Output of a DFT surrogate for known or invented materials (not calculations).

ML-r²SCAN+rVV10 with HSE06 band edges run on cubic ErMg(100)/triclinic HZO(001) [baddeleyite (001)] interface (remark: this method failed a lab check; 4f levels left out) finished: Schottky barrier height for electrons = 0.76 eV
ML-r2SCAN run on melt-quenched amorphous SiO₂-B₂O₃-CaO-La₂O₃ (molar ratio 55.2:20.2:22.1:2.5) (remark: a learned potential made the glass) finished: zero-frequency dielectric constant = 6.16
ML-r²SCAN+U run on monoclinic NiTc₂O₈ (C2/m, No. 12) finished: predicted band gap = 3.03 eV
ML-r²SCAN+rVV10 with HSE06 band edges run on cobalt disilicide (110)–single-layer WSi₂N₄ interface (remark: this method failed a lab check) finished: Schottky barrier height for electrons = 1.78 eV
ML-r²SCAN with HSE06 band edges run on trigonal Tl₃MgHg₂F₉ (P3̄m1, No. 164), Ca replacing Tl, growth conditions most conducive to defect formation (remark: further charges may be stable) finished: ΔH_f (E_F = E_VBM + E_g/2) = 0.87 eV
ML-r²SCAN with hybrid band edges run on a-Si₀.₇Ta₀.₃S₂.₁₅/4H-SiC stack (remark: a learned potential made the glass; this method failed a lab check) finished: conduction band offset (Si₀.₇Ta₀.₃S₂.₁₅ minus 4H-SiC) = 1.05 eV
an ML model of a dielectric-dependent hybrid+SOC run on PbZr₀.₇₅Ge₀.₂₅O₃/Sr₀.₅Pb₀.₅HfO₃ interface on a (001) Ba₀.₅Sr₀.₅HfO₃ substrate (remark: this method failed a lab check) finished: valence band step from Sr₀.₅Pb₀.₅HfO₃ to PbZr₀.₇₅Ge₀.₂₅O₃ = -0.02 eV
ML-r²SCAN+rVV10 run on hexagonal NbTe₂AuF₄ (P6₃/m, No. 176) finished: electron band mass = 0.69 m_0
ML-r²SCAN+rVV10 run on film of bismuth(0001) on niobium carbide (110) (rock salt structure) (remark: this method failed a lab check) finished: work of separation (WoS) = 1.53 J m⁻²
ML-PBEsol run on orthorhombic WZnB (Cmcm, No. 63), (170) surface plane finished: work function Φ = 4.75 eV
ML-HSE06+SOC run on In₀.₃₇₅Al₀.₁₂₅Ga₀.₅P/ZnMgSe (Zn fraction 0.0625) interface on a (001) AlP₀.₈₁₂₅Sb₀.₁₈₇₅ substrate (remark: this method failed a lab check) finished: valence band step from Zn₀.₀₆₂₅Mg₀.₉₃₇₅Se to In₀.₃₇₅Al₀.₁₂₅Ga₀.₅P = 1.10 eV
ML-HSE06 run on tetragonal BaAu₂SnSe₄ (P4̄2₁c, No. 114), (101) surface plane, from the bulk band edges finished: ionization energy = 5.26 eV
ML-r2SCAN run on Hg5In2S8 (I-4m2) finished: hole effective mass = 0.99 m_0
ML-r2SCAN run on amorphous Si71Al12Ti9P8 oxide (remark: a learned potential made the glass) finished: zero-frequency dielectric constant = 4.59
ML-r2SCAN run on Hf3Os2Sb2 (I4/mmm) finished: ħω_p = 3.27 eV
ML-r2SCAN run on amorphous Hf52N20Zr10Y18 (remark: a learned potential made the glass) finished: formation energy relative to the pure elements = -0.55 eV/atom
ML-r²SCAN+rVV10 run on trigonal Ba₉Sn₂Te₆S₄ (P3m1, No. 156) finished: electron band mass = 0.52 m_0
ML-r²SCAN+rVV10 with HSE06 band edges run on rhombohedral copper aluminum oxide (011̄2)/monoclinic Al₂Ge₂O₇(111̄) heterointerface finished: valence band step from Al₂Ge₂O₇ to CuAlO₂ = 2.83 eV
ML-r2SCAN run on triclinic Y₂O₂(CN₂) (P1, No. 1) finished: static dielectric constant κ = 11.2
an ML model of a dielectric-dependent hybrid+SOC run on silver niobate/SrSn₀.₅Ti₀.₅O₃ interface on a (001) PbTiO₃ substrate (remark: this method failed a lab check) finished: conduction band step from AgNbO₃ to SrSn₀.₅Ti₀.₅O₃ = 1.86 eV
ML-evGW0 run on orthorhombic As₄TeS₂ (Pnma, No. 62) finished: predicted band gap = 2.52 eV
ML-r²SCAN+rVV10 run on amorphous Se67Pb33 oxide (remark: a learned potential made the glass) finished: formation energy relative to the pure elements = -1.20 eV/atom
ML-r2SCAN run on tetragonal Li₂YInS₄ (I4̄, No. 82) (remark: without LO-TO splitting) finished: highest Γ-point phonon frequency = 375 cm-1
ML-r²SCAN with HSE06 band edges run on monoclinic C₁₆H₁₅NOS (Cc, No. 9), Al replacing C, growth conditions most conducive to defect formation (remark: further charges may be stable) finished: ΔH_f (E_F = E_VBM + E_g/2) = 4.83 eV